Estimates for ideal, clean interfaces

formula; functional; remark; interfacial work of separation [J m⁻²]
CdI2-type PdTe2 (0001) deposited on face-centered cubic Au (111); surrogate r²SCAN+rVV10; -; 1.3
cubic TiIr3 (110) deposited on orthorhombic InGaN2 (100) [wurtzite (11-20)]; surrogate r²SCAN+rVV10; this method failed a lab check: work of separation; 2.7
P6/mmm LaCu2(0001) on Imm2 Cu2SnTe3(101); surrogate r²SCAN+rVV10; -; 1.7
hexagonal ZrB2 (0001) deposited on scheelite-type CaWO4 (001); surrogate r²SCAN+rVV10; this method failed a lab check: work of separation; 2
body-centered cubic Na (110) deposited on trigonal Li2CeP2 (0001); surrogate r²SCAN+rVV10; this method failed a lab check: work of separation; 0.6
B2 SmRh (111) deposited on TaN (11-20) (P-6m2); surrogate r²SCAN+rVV10; -; 3.7
orthorhombic Ti3B4 (001) deposited on ferroelectric orthorhombic HfO2 (100); surrogate r²SCAN+rVV10; this method failed a lab check: work of separation; 2.1
rhombohedral Ni3C (10-14) deposited on cubic TbHg (111); surrogate r²SCAN+rVV10; -; 3.6
tetragonal NbTe4 (100) deposited on tetragonal Bi2O2Te (101); surrogate r²SCAN+rVV10; this method failed a lab check: work of separation; 0.4
tetragonal Mo3B2 (100) deposited on WC-type ZrTe (11-20); surrogate r²SCAN+rVV10; -; 3.1
hexagonal Pt2B (0001) deposited on cubic BaTe (100); surrogate r²SCAN+rVV10; this method failed a lab check: work of separation; 1.4
monoclinic CuAl (10-1) deposited on hexagonal Zn (0001); surrogate r²SCAN+rVV10; -; 1.8
cubic CoSi2 (111) deposited on tetragonal CuGaSe2 (101); surrogate r²SCAN+rVV10; this method failed a lab check: work of separation; 1.3
cubic LaRh2 (100) deposited on trigonal Ag2BaS2 (0001); surrogate r²SCAN+rVV10; this method failed a lab check: work of separation; 2.3
half-Heusler NbFeSb (110) deposited on rhombohedral BaTiF6 (11-20); surrogate r²SCAN+rVV10; -; 0.5
tetragonal MoO2 (001) deposited on WC-type ZrTe (10-10); surrogate r²SCAN+rVV10; -; 0.8
Na (110) on top of orthorhombic perovskite-structured SrHfO3 (001); surrogate r²SCAN+rVV10; this method failed a lab check: a work of adhesion's change between two substrates; 0.7
monoclinic CoGe (001) deposited on tetragonal Cu2CdSiTe4 (001); surrogate r²SCAN+rVV10; this method failed a lab check: work of separation; 1.6
tetragonal MnIr (101) deposited on monoclinic Ta2O5 (110); surrogate r²SCAN+rVV10; this method failed a lab check: work of separation; 1.5
Pm-3m ScPt3(110) on Fm-3m CaS(100); surrogate r²SCAN+rVV10; this method failed a lab check: work of separation; 1.5
P-3m1 CaI2(0001) on P21 Te2O5(100); surrogate r²SCAN+rVV10; -; 0.3
CrB-type NiB (110) deposited on cubic Ti2C (111); surrogate r²SCAN+rVV10; -; 5.1
cubic Laves phase MgCu2 (111) deposited on tetragonal ZrH2 (112); surrogate r²SCAN+rVV10; -; 2.3
hexagonal K3P (10-10) deposited on monoclinic NiPS3 (001); surrogate r²SCAN+rVV10; -; 0.6
ζ-Fe2N-type W2C (010) deposited on orthorhombic Ca2Si (001); surrogate r²SCAN+rVV10; this method failed a lab check: work of separation; 2.6
orthorhombic BaCl2 (100) deposited on orthorhombic RuGa2 (111); surrogate r²SCAN+rVV10; -; 0.5
orthorhombic Cu2SnTe3 (121) deposited on hexagonal Cr2AlC (0001); surrogate r²SCAN+rVV10; -; 2.6
Pm-3n Mo3Si(110) on P4/mmm PdHg(101); surrogate r²SCAN+rVV10; -; 3.1
C2/m BaBiO3(10-1) on F-43m CdSe(110); surrogate r²SCAN+rVV10; -; 0.9
tetragonal Hf3Ge (110) deposited on orthorhombic CaTiO3 (001); surrogate r²SCAN+rVV10; this method failed a lab check: work of separation; 2.7
B1 NaI (100) deposited on sodalite-type Ca4Al6O13 (100); surrogate r²SCAN+rVV10; -; 0.6
Cmcm CaAg(111) on P63/mmc NiAs(10-11); surrogate r²SCAN+rVV10; -; 2.1